Surrogate-model predictions

C2/m CuAl(10$\bar{1}$)/Pmmn CuTe(001) interface by ML-estimated r2SCAN+rVV10 => interface separation energy 0.81 J/m²
P6$_{3}$/mmc Zr(10$\bar{1}$1)/Cccm SrGa$_{2}$Te$_{4}$(010) interface by ML-estimated r2SCAN+rVV10 (remark: this method failed a lab check: work of separation) => interface separation energy 1.65 J/m²
P6$_{3}$/mmc V$_{2}$AlC(0001)/Pm$\bar{3}$m ZrIr$_{3}$(100) interface by ML-estimated r2SCAN+rVV10 => interface separation energy 6.36 J/m²
Fm-3m Rh(100) on Fd-3m LaRu2(110) by ML-estimated r2SCAN+rVV10 => interface separation energy 4.66 J/m²
P6/mmm LaGa$_{2}$(0001)/Pnma Co$_{2}$Si(001) interface by ML-estimated r2SCAN+rVV10 => interface separation energy 3.32 J/m²
R3m GeTe(11-20) on Pbca PdSe2(001) by ML-estimated r2SCAN+rVV10 => interface separation energy 0.4 J/m²
Cmmm Ta5B6(010) on Im-3m Mo(110) by ML-estimated r2SCAN+rVV10 => interface separation energy 6.33 J/m²
Pm$\bar{3}$m NbIr$_{3}$(100)/P4/mmm NbIr(110) interface by ML-estimated r2SCAN+rVV10 => interface separation energy 7.26 J/m²
P2/c ScTaO$_{4}$(110)/Fm$\bar{3}$m GeTe(110) interface by ML-estimated r2SCAN+rVV10 => interface separation energy 0.43 J/m²
Fm-3m TaC(100) on Pm-3m YZn(100) by ML-estimated r2SCAN+rVV10 => interface separation energy 2.67 J/m²
Im$\bar{3}$m W(100)/Fm$\bar{3}$m AgBr(100) interface by ML-estimated r2SCAN+rVV10 (remark: this method failed a lab check: work of separation) => interface separation energy 2 J/m²
P6422 TaSi2(10-10) on Fm-3m K2PtCl6(100) by ML-estimated r2SCAN+rVV10 (remark: this method failed a lab check: work of separation) => interface separation energy 0.84 J/m²
Pm$\bar{3}$m Sc$_{3}$InN(100)/Fm$\bar{3}$m Ni(111) interface by ML-estimated r2SCAN+rVV10 => interface separation energy 3.65 J/m²
P4/mmm TaRu(110)/I4/m Ti$_{4}$O$_{5}$(001) interface by ML-estimated r2SCAN+rVV10 => interface separation energy 3.04 J/m²
Pm-3m TiTc(110) on Pm-3m BaZrO3(110) by ML-estimated r2SCAN+rVV10 (remark: this method failed a lab check: work of separation) => interface separation energy 1.96 J/m²
I4/mcm Zr$_{2}$Si(211)/P2$_{1}$3 RuSi(100) interface by ML-estimated r2SCAN+rVV10 (remark: this method failed a lab check: work of separation) => interface separation energy 4.07 J/m²